ML-r²SCAN+U shifted to the HSE06 gap predicts that MgAs2O6 (P-1) has a refractive index n (λ = 589 nm) of 1.80.